Estimates, from a fitted model

compound | ML-estimated melting temperature [K]
PdRu<sub>2</sub>O<sub>8</sub> is 890
Ni<sub>1.53</sub>Ti<sub>0.47</sub>O<sub>3</sub> (R-3c) is 1800
Pb<sub>3</sub>TlI<sub>6</sub>Br is 660
Ru<sub>8</sub>Al<sub>9</sub>Pr<sub>26</sub> (P4/mbm) is 1000
GeSe3 (P21/m) is 680
Cd0.967Ga0.0209In0.0011Cr2Se4 is 1500
Co<sub>2</sub>Sc<sub>3</sub>Si<sub>3</sub> is 1900
Ti2In3 (I4/mmm) is 1400
La3K5Al12 is 1100
RbAg is 580
Ag<sub>3</sub>Na<sub>3</sub>Sb<sub>2</sub> is 850
W<sub>2</sub>Ge is 2200
Ca<sub>4</sub>KI<sub>6</sub>Cl<sub>3</sub> is 890
CuGa is 760
Zn<sub>8</sub>Ti is 1100
CrErSi is 1900